All values below are estimates from a machine-learned model of what the named method would give, not calculations or measurements. Some random noise has been added.

System: the La<sub>3</sub>In/Si (001) interface with an interstitial Pt atom (remark: an idealized interface); functional: ML-estimated DFT (r2SCAN); segregation energy (final minus initial energy as the dopant leaves the semiconductor interior for the best interface site): about -2.8 eV.
Method: ML-estimated DFT (r2SCAN); property: minimum segregation energy (interface minus semiconductor interior, at the most favourable site); structure: an interstitial C atom at the plane of contact between Pb and Si (111) (remark: an idealized interface); value: about -0.66 eV.
System: RuO<sub>2</sub> (rutile type) on Si (110) with the N-on-Si substitution at the interface (remark: an idealized interface); functional: ML-estimated DFT (r2SCAN); best-site segregation energy: -3.4 eV.
Our ML-estimated DFT (r2SCAN) estimate of the segregation energy per dopant atom for a single Na interstitial at the interface between Mo<sub>3</sub>Ge (A15) and Si (110) (remark: an idealized interface) is -1.8 eV.
With ML-estimated DFT (r2SCAN), the interfacial segregation energy (energy at the preferred interface site, taking the semiconductor interior as zero) for substitutional As on the Si site placed at the Mo<sub>3</sub>Si-on-SiGe (110) interface (remark: an idealized interface) is -1.1 eV.
When Ru at an interstitial site at the buried interface of Yb (fcc)-covered Si (001) (remark: an idealized interface) is treated with ML-estimated DFT (r2SCAN), the interface segregation energy (lowest-energy interface site minus semiconductor bulk site) is about -1.7 eV.
We report the ML-estimated DFT (r2SCAN) minimum segregation energy (interface minus semiconductor interior, at the most favourable site) for an extra Ni atom between lattice sites at the interface that Si (001) forms with a-ErLaO<sub>3</sub> (remark: an idealized interface; a learned potential made the glass) as -0.8 eV.
The ML-estimated DFT (r2SCAN) value of the segregation energy per dopant atom for Ta at an interstitial site at the plane of contact between YGe and Si (111) (remark: an idealized interface) is -1.28 eV.
The ML-estimated DFT (r2SCAN) data give the bulk-to-interface segregation energy for the Fe<sub>3</sub>Si/Si (111) interface with Ge on a host lattice site (remark: an idealized interface) as 0.2 eV.
